Estimates for ideal, clean interfaces

Q: What does ML-predicted r2SCAN+rVV10 give for ZrO<sub>2</sub> (001) (P4<sub>2</sub>/nmc) covered by Ru<sub>2</sub>Si (001) (Pnma) (remark: this method failed a lab check: work of separation)?
A: The interfacial work of separation is 1.45 J/m2.

Q: What does ML-predicted r2SCAN+rVV10 give for NaCl (100) (Fm-3m) covered by Y<sub>2</sub>C<sub>3</sub> (110) (I-43d) (remark: this method failed a lab check: work of separation)?
A: The interfacial work of separation is 0.69 J/m2.

Q: What does ML-predicted r2SCAN+rVV10 give for RhTe (10-10) (P6<sub>3</sub>/mmc) covered by Ti<sub>3</sub>AlC<sub>2</sub> (0001) (P6<sub>3</sub>/mmc)?
A: The interfacial work of separation is 3.47 J/m2.

Task: estimate the ML-predicted r2SCAN+rVV10 result for Ca (100) (Fm-3m) covered by Ni<sub>3</sub>Si (100) (Pm-3m).
Answer: interfacial work of separation 2.6 J/m2

Task: estimate the ML-predicted r2SCAN+rVV10 result for Fm-3m BaSe(100) on I41/amd ZrSiO4(110).
Answer: interfacial work of separation 0.38 J/m2

Task: estimate the ML-predicted r2SCAN+rVV10 result for P63/mmc Cd(10-10) on F-43m GaAs(110) (remark: this method failed a lab check: work of separation).
Answer: interfacial work of separation 0.9 J/m2

Q: What does ML-predicted r2SCAN+rVV10 give for Si<sub>3</sub>Ge (112) (P-4m2) [diamond structure (110)] covered by Co<sub>2</sub>MnGe (110) (Fm-3m) (remark: this method failed a lab check: work of separation)?
A: The interfacial work of separation is 3.27 J/m2.

Task: estimate the ML-predicted r2SCAN+rVV10 result for a film of Mg (0001) on LiGaO<sub>2</sub> (010) (remark: this method failed a lab check: a work of adhesion's change between two substrates).
Answer: interfacial work of separation 1.42 J/m2